| Crystal | Symmetry | Functional | Mean electron effective mass [m_e] |
|---|---|---|---|
| Cs2PdSe | Fm-3m | ML-r2SCAN+rVV10 | 0.53 |
| AlGa3(BO3)4 | F-43m | ML-r2SCAN+rVV10 | 0.47 |
| C30H24RhN8O10 | P-1 | ML-r2SCAN+rVV10 | 14.1 |
| Ca2Sb2S7 | Imm2 | ML-DFT (r2SCAN) | 0.59 |